Surrogate-model predictions

| compound | space group | system | functional | result |
|---|---|---|---|---|
| Hf0.5Zr0.5O2 in hafnia's polar orthorhombic form, with Hf and Zr in alternate (001) planes | - | complex of Ag in place of one Hf atom and Na at a Zr site | ML-HSE06 | binding energy (positive if they attract) (Ag_Hf(-2) + Na_Zr(-3) → Ag_Hf–Na_Zr(-5)) -0.44 eV |
| α-quartz GeO2 | P3121 | complex of Be at a Ge site and a Mo atom occupying a Ge site | ML-estimated HSE06 | energy released by the reaction Be_Ge(0) + Mo_Ge(+2) → Be_Ge–Mo_Ge(+2) 0.69 eV |
| wurtzite BeO | - | nearest-neighbor pair of a vacant O site and P in place of one O atom | ML-predicted HSE06 | neutral complex dissociation energy 2.18 eV |
| α-Al2O3 | - | nearest-neighbour configuration of a single C atom replacing Al and an extra Cr atom between lattice sites | surrogate HSE06 | stabilization energy of the pair in C_Al(-3) + Cr_i(0) → C_Al–Cr_i(-3) 3.71 eV |
| ZB InP | - | Al_In substitutional defect as a nearest neighbour of O occupying one P site | ML-predicted HSE06 | energy lowering upon pairing, Al_In(0) + O_P(0) → Al_In–O_P(0) 0.2 eV |
| beta-Ga2O3 | C2/m | Be interstitial beside Ca substituting for Ga | ML-predicted HSE06 | binding energy (positive if they attract) (Ca_Ga(0) + Be_i(+2) → Ca_Ga–Be_i(+2)) 0.54 eV |
| wurtzite GaN | - | 1NN complex of Ba occupying one Ga site with the Ge-on-Ga substitution | ML-estimated HSE06 | Fermi-level-dependent binding energy at mid-gap 0.59 eV |
| monoclinic ZrO2 | - | 1NN complex of an extra Na atom between lattice sites with interstitial O | estimated HSE06 | fixed-charge binding energy (q = +2) -0.01 eV |
| Si2N2O | Cmc21 | Be on Si's site next to O on N's site | ML-estimated HSE06 | stabilization energy of the pair in Be_Si(-1) + O_N(+1) → Be_Si–O_N(0) 2.05 eV |
| monoclinic HfO2 | P21/c | As at a site normally held by Hf in the first coordination shell of substitutional Ta on the Hf site | estimated HSE06 | binding energy (positive if they attract) (Fermi level at the host's own trapped hole's level) 0.03 eV |
| zinc-blende GaSb | - | nearest-neighbor pair of rhenium replacing a gallium atom and substitutional silver on the gallium sublattice | ML-predicted HSE06 | binding energy (positive if they attract) (Fermi level at mid-gap) 0.47 eV |
| alpha-quartz SiO2 | P3221 | Be_i-Li_i pair | ML-estimated HSE06 | binding energy for Be_i(0) + Li_i(+1) → Be_i–Li_i(+1) 0.66 eV |
| 2H-AlN | - | complex of the nitrogen vacancy and a vacancy on the nitrogen site | surrogate HSE06 | charge-neutral pair binding energy 1.03 eV |
| bulk 2H-MoS2 | - | yttrium replacing a molybdenum atom paired with interstitial nickel | estimated HSE06 | binding energy associated with Y_Mo(-2) + Ni_i(+1) → Y_Mo–Ni_i(-1) 1.17 eV |
| c-In2O3 | - | Be on In's site next to Be on In's site | surrogate HSE06 | binding energy (positive if they attract) (between neutral defects) 0.96 eV |
| rhombohedral LaAlO3 | - | Mg on Al's site next to P on La's site | ML-HSE06 | complex binding energy for total charge -1 0.41 eV |
| wurtzite ZnO | P63mc | C replacing an O atom paired with a vacant Zn site | ML-predicted HSE06 | binding energy (positive if they attract) (C_O(+4) + v_Zn(0) → C_O–v_Zn(+4)) 6.17 eV |
| diamond cubic Si | Fd-3m | Ga on Si's site next to interstitial vanadium (V, which isn't a vacancy) | surrogate DFT-HSE06 | binding energy of the complex for Ga(Si)⁻¹ + vanadium(i)⁺¹ → (Ga(Si)-vanadium(i))⁰ (energy cost of separating the pair) 0.66 eV |
| InGaZnO4 | P2/m | nearest-neighbour configuration of the Li-on-Zn substitution and one As atom in place of a host Zn atom, an ordered alloy | ML-HSE06 | binding energy for E_F pinned at the valence band's top 0.47 eV |
| 4H-SiC | P63mc | P substituting for Si directly beside the C vacancy | ML-HSE06 | energy released by the reaction P_Si(+1) + v_C(+2) → P_Si–v_C(+3) -0.62 eV |
| beta-Si3N4 | P63/m | Be_i-O_i complex | ML-estimated HSE06 | binding energy (positive if they attract) (Be_i(0) + O_i(-2) → Be_i–O_i(-2)) 0.86 eV |
| hafnon, HfSiO4 | - | nearest-neighbour configuration of the V_Si defect and Sn on the Si sublattice | estimated HSE06 | association energy for Sn_Si(0) + v_Si(0) → Sn_Si–v_Si(0) 0.54 eV |
| cuprite Cu2O | - | Sb on Cu's site next to Ti on Cu's site | surrogate HSE06 | binding energy (positive if they attract) (Sb_Cu(+1) + Ti_Cu(+1) → Sb_Cu–Ti_Cu(+2)) -0.35 eV |
| germanium | - | complex of a substitutional magnesium atom and a substitutional vanadium atom | surrogate hybrid DFT (HSE06) | binding energy (positive if they attract) (Mg_Ge(-2) + vanadium_Ge(+1) → Mg_Ge–vanadium_Ge(-1)) 0.95 eV |